Estimated by a model fitted to DFT

At the estimated r2SCAN level, As migration by the vacancy mechanism in ZnO (space group P63mc) (wurtzite, on Zn's site, paired with a vacancy of Zn, charge -1) shows a migration barrier of 1.74 eV.
At the ML-predicted r2SCAN level, vacancy-mediated I diffusion on the O sublattice in magnesium oxide (space group Fm-3m) (rock-salt, q = +3) shows a migration barrier of 2.96 eV.
According to ML-HSE06, Re diffusing interstitially in calcium fluoride (space group Fm-3m) (fluorite-type, q = +2) has a migration barrier of 2.13 eV.
At the ML-predicted r2SCAN level, Zr diffusing interstitially in YAG (space group Ia-3d) (garnet, q = +4) shows a migration barrier of 1.69 eV.
According to surrogate r2SCAN, vacancy-mediated B diffusion on the Nb sublattice in niobium (space group Im-3m) (bcc) has a migration barrier of 1.16 eV.
According to ML-estimated r2SCAN, vacancy-mediated Ta diffusion on the Si sublattice in cobalt disilicide (space group Fm-3m) (fluorite-type) has a migration barrier of 2.24 eV.
According to estimated r2SCAN, vacancy-mediated Te diffusion on the O sublattice in lanthanum oxide (space group P-3m1) (hexagonal, q = 0) has a migration barrier of 3.02 eV.
At the ML-predicted r2SCAN level, Te migration by the vacancy mechanism in TiO2 (space group I41/amd) (anatase, on O's site, paired with a vacancy of O, charge 0) shows a migration barrier of 3.04 eV.
At the estimated r2SCAN level, Mn diffusing interstitially in gallium nitride (space group P63mc) (wurtzite, q = 0) shows a migration barrier of 0.9 eV.
According to estimated r2SCAN, Ti diffusing interstitially in InGaAs2 (space group P-4m2) (ordered zinc-blende, q = 0) has a migration barrier of 0.86 eV.
According to surrogate HSE06, Co migration by the interstitial mechanism in Sc2O3 (space group Ia-3) (bixbyite, charge +3) has a migration barrier of 1.97 eV.
According to ML-estimated r2SCAN, Ba migration by the interstitial mechanism in SnO (space group P4/nmm) (tetragonal, charge +2) has a migration barrier of 0.84 eV.
According to estimated r2SCAN, Ge diffusing interstitially in beryllium oxide (space group P63mc) (wurtzite, q = 0) has a migration barrier of 1.07 eV.
According to ML-estimated r2SCAN, Br migration by the vacancy mechanism in HfO2 (space group P21/c) (monoclinic, on O's site, paired with a vacancy of O, charge +3) has a migration barrier of 2.36 eV.
According to surrogate r2SCAN, Sr diffusing interstitially in germanium dioxide (space group P3121) (α-quartz, q = +2) has a migration barrier of 0.36 eV.
According to ML-predicted HSE06, Cr migration by the interstitial mechanism in SiGe (space group F-43m) (ordered zinc-blende, charge 0) has a migration barrier of 0.85 eV.